Machine-learning estimates, not calculations

ML-r²SCAN+rVV10 predicts that the tetragonal Ti5Se4(110)/monoclinic YTaO4(11-1) interface (remark: this method failed a lab check: work of separation) has an interfacial work of separation of 0.86 J/m2.

ML-r²SCAN+rVV10 predicts that Pnma PbBr2(001) on C2/c Al2Ge2O7(100) has an interfacial work of separation of 0.42 J/m2.

ML-r²SCAN+rVV10 gives the L12 CuAu3(100)/pyrite-type CuS2(100) interface an interfacial work of separation of 1.62 J/m2.

ML-r²SCAN+rVV10 predicts that the orthorhombic YAlO3(001)/orthorhombic NdGaO3(100) interface has an interfacial work of separation of 3.41 J/m2.

ML-r²SCAN+rVV10 gives Ba(110) on TaN-terminated Ta2N(11−21) (ε-Fe2N structure) (remark: this method has passed no lab check, and failed one on pairs that react) an interfacial work of separation of 1.7 J/m2.

ML-r²SCAN+rVV10 predicts that the tetragonal W2B(211)/hexagonal YGa2(0001) interface has an interfacial work of separation of 3.24 J/m2.

ML-r²SCAN+rVV10 gives the orthorhombic BiTi8O7(010)/hexagonal NbSe2(0001) interface an interfacial work of separation of 1.32 J/m2.

ML-r²SCAN+rVV10 predicts that the rhombohedral PdCoO2(01-12)/tetragonal GeO2(100) interface (remark: this method failed a lab check: work of separation) has an interfacial work of separation of 1.33 J/m2.

ML-r²SCAN+rVV10 predicts that the orthorhombic Ru4Si3(001)/tetragonal PtS(110) interface (remark: this method failed a lab check: work of separation) has an interfacial work of separation of 2.65 J/m2.

ML-r²SCAN+rVV10 predicts that Fm-3m CoSi2(110) on F-43m TmNiSb(110) (remark: this method failed a lab check: work of separation) has an interfacial work of separation of 2.62 J/m2.

ML-r²SCAN+rVV10 predicts that Ccce AuSn4(001) on Fm-3m CdF2(111) (remark: this method failed a lab check: work of separation) has an interfacial work of separation of 0.41 J/m2.

ML-r²SCAN+rVV10 predicts that the MAX-phase Ti2GaN(0001)/cubic HfW2(111) interface has an interfacial work of separation of 5.95 J/m2.

ML-r²SCAN+rVV10 gives the tetragonal W5Si3(110)/cubic ScPt(110) interface an interfacial work of separation of 3.36 J/m2.

ML-r²SCAN+rVV10 gives the cubic SrF2(111)/trigonal Pr2O3(01-11) interface an interfacial work of separation of 0.92 J/m2.

ML-r²SCAN+rVV10 predicts that the rhombohedral RbYS2(10-14)/rhombohedral GeTe(11-20) interface has an interfacial work of separation of 0.44 J/m2.

ML-r²SCAN+rVV10 predicts that the cubic FeNi3(111)/hexagonal CuS(0001) interface has an interfacial work of separation of 2.51 J/m2.